LiLaCa2O in P4/mmm, tetragonal by ML-r2SCAN -> bare plasma frequency ωpl 3.00 eV
MnHfYYbO6 in C2, monoclinic by ML-r²SCAN+U -> formation energy from the elements -3.43 eV/atom
Bi2ReHf2F16 in I4/mmm, tetragonal by ML-r2SCAN -> hole effective mass mp* 15.4 m0
Rh4Sc in I4/m, tetragonal, vacancy-mediated Rh self-diffusion, path: the easiest by ML-r²SCAN on a learned potential's paths -> migration barrier 1.57 eV